Learned estimates of DFT results for known or invented materials (not first-principles results):

MgTi4VO4N2 in P-3m1, (10-14) surface / ML-RPBE / energy of hydrogen adsorption with the revised Perdew–Burke–Ernzerhof (RPBE) functional -0.26 eV
CaPdZnP in P4/nmm, tetragonal / ML-r²SCAN / modulus of rigidity 27.2 GPa